Machine-learning estimates, not calculations

formula	method	interface separation energy [J m-2]
Fd-3m YRh2(111) on Fm-3m VH2(111)	ML-predicted r2SCAN+rVV10	2.64